Estimated by a model fitted to DFT

formula, space group, system, method, energy released by the reaction Fe_Hf(-1) + Mn_i(+1) → Fe_Hf–Mn_i(0) [eV]
monoclinic HfO2, P21/c, Fe_Hf-Mn_i pair, ML-HSE06, 1.49